Estimates, from a fitted model

ML-estimated thermal conductivity [W m⁻¹ K⁻¹]:
FeGa2 = 3.2
Er2Nd2O21Si6Yb2 = 3.5
BaCS3 = 1.1
aluminium monosulfide = 12
Sr2CuTe0.61Mo0.39O6 = 2.1
Fd-3m Co0.7CuSn1.3S4 = 1.2
P-31m GeSiTe3 = 2.9
R-3m CdFeO2 = 5.5
Ir2P3Pd = 7.4
P212121 AgCaO9P3 = 1.3
P-1 Ba3In3N5 = 3.0
CuCr0.33Sn1.67S4 = 1.1
BiCuPTa = 10
Li0.45Ag0.5In0.95Ce0.05Te2 = 1.2
O7Os2Sm2 = 3.6
NaO8TbTi3 = 1.6
Na3RbAlF7 = 1.6
BeHgNiO3 = 4.1
GaNiSn = 70
Ca2.98Si3Fe0.02Al2H0.28O12 = 6.1
In10Lu9Se27 = 1.6
Cu2Pt3S2 = 4.2
ZrS2Cl12 = 1.0
GaGeTe3 = 1.0
BaF27Lu3MnPt3 = 1.3
Ca3GaLi3Sb5Sm = 1.2
KSe6Tm2 = 3.1
ZrBiPt = 5.2
MnNbSe3 = 2.8
Br13Cu4Li3Tm2 = 0.48
RhS4V = 9
germanium carbide = 536